Properties predicted by machine learning for possibly hypothetical materials (not calculations).

[ML-r2SCAN meta-GGA] Ni host with In solute at T = 800 K: free energy of segregation to grain boundaries = -0.73 eV